Estimated by a model fitted to DFT

{"compound": "PdHg(110)/CaF2(111)", "method": "ML-estimated r2SCAN+rVV10", "remark": "this method failed a lab check: work of separation", "work of separation (WoS) [J m-2]": 0.3}